## trigonal TlScRuCl$_6$ in P-31c
ML-r²SCAN+U shifted to the HSE06 gap results
η$_{max}$ of an ideal 0.5 μm thick solar cell (direct transitions only): 4.7 %

## monoclinic DyP$_2$SbO$_9$ in C2/c
ML-r²SCAN shifted to the HSE06 gap results
η$_{max}$ of an ideal 0.5 μm thick solar cell (direct transitions only): 0.1 %

## monoclinic Cs$_2$PaTe$_3$ in C2/m
ML-r²SCAN+rVV10 shifted to the HSE06 gap results
η$_{max}$ of an ideal 0.5 μm thick solar cell (direct transitions only): 5.6 %

## tetragonal NaLiBe$_2$Br$_6$ in I-42m
ML-r²SCAN+rVV10 shifted to the HSE06 gap results
η$_{max}$ of an ideal 0.5 μm thick solar cell (direct transitions only): 0.0 %